- amorphous SiO2/HfO2 gate stack with 50% Pr–50% P oxide dipole layer: ML-r²SCAN (remark: a learned potential made the glass; this method failed a lab check; the HfO2 is largely crystalline) threshold voltage shift -0.463 V